Calculated results with some random noise added

At the approximate HSE level, the Cl_C–C_Si center in 4H-SiC (remark: C_Si–Cl_C(-1) can rearrange into a lower defect; C_Si–Cl_C can rearrange into a lower defect) shows a charge-state transition level (0/-1) referenced to the VBM of 3.01 eV.
According to approximate HSE, the V_In–Zn_In center in cubic In2O3 (remark: Zn_In–v_In(-4) may not be converged) has a charge-state transition level (-1/-4) referenced to the VBM of 1.89 eV.